orthorhombic Ga2Ba3Ge3 (1 1 1) surface [Pnma, No. 62] by ML-r2SCAN meta-GGA => workfunction 2.4 eV
cubic HgDy [Pm-3m, No. 221] by ML-r2SCAN meta-GGA => free-carrier plasma frequency 4.9 eV
monoclinic Ga2CoNa2O6 [C2/m, No. 12] by ML-r2SCAN+U => K_0 110 GPa
monoclinic BaS2 (barium disulfide) [C2/c, No. 15], phosphorus atom occupying a sulfur lattice site by ML-HSE06 hybrid DFT (remark: further charges may be stable) => (0/-1) CTL above the VBM 1.5 eV
Ga0.875In0.125As/In0.6875Al0.3125As0.125P0.875, (001) orientation, at the in-plane lattice constant of GaAs by ML-HSE06 + spin-orbit coupling (remark: this method failed a lab check) => conduction band step from In0.125Ga0.875As to In0.6875Al0.3125As0.125P0.875 0.4 eV
triclinic GdBaSiGe2O8 (1 1 0) surface [P-1, No. 2], from the bulk band edges by ML-HSE06 hybrid DFT => valence band maximum below the vacuum level 6.2 eV
tetragonal CuCsF4 (0 0 1) surface [I4/mcm, No. 140], from the bulk band edges by ML-r2SCAN meta-GGA => valence band maximum below the vacuum level 7.6 eV
cubic Al3RhMo [P213, No. 198] by ML-r2SCAN meta-GGA => enthalpy of formation -0.6 eV/atom
amorphous SiO2/HfO2 gate stack with 50% Tc–50% Mg oxide dipole layer by ML-r2SCAN meta-GGA (remark: a learned potential made the glass; this method failed a lab check; the HfO2 is largely crystalline) => ΔV_T -0.29 V
orthorhombic CrZn2O5 (1 0 0) surface [Imm2, No. 44], from the bulk band edges by ML-HSE06 hybrid DFT => valence band maximum below the vacuum level 7.8 eV
orthorhombic HfBr3F [Pnma, No. 62] by ML-r2SCAN meta-GGA => modulus of elasticity in shear 8 GPa
TiO2(100) (P42/mnm) on top of rhombohedral AlF3(10-14) by ML-r2SCAN+rVV10 (remark: this method failed a lab check) => work of separation W_sep 1.7 J m-2
Sn in Ti at 850 K by ML-r2SCAN meta-GGA => grain boundary segregation free energy -0.2 eV
ZnSeO3 [Pbca], (101) surface, from the bulk band edges by ML-r2SCAN meta-GGA => valence band maximum below the vacuum level 6.9 eV
Be3Mn/a-ZrO2 stack by ML-r2SCAN meta-GGA (remark: a learned potential made the glass) => W_sep (unrelaxed) 3.2 J m-2
monoclinic AuZn6Sr5Ba [C2/m, No. 12] by ML-r2SCAN meta-GGA => modulus of elasticity in shear 11 GPa